Crystal & Symmetry & System & Functional & Remark & Formation energy with Fermi level in mid gap [eV] \\
\hline
Ba3SrSi2 & Ibam & C on Si's site, in the growth that favours it most & ML-r²SCAN with HSE06 band edges & further charges may be stable & 2.13 \\